Surrogate-model predictions for known or invented materials.

[ML-r2SCAN+rVV10] Cr(110) deposited on YB6(111) (remark: this method failed a lab check): work of separation = 3.16 J m⁻²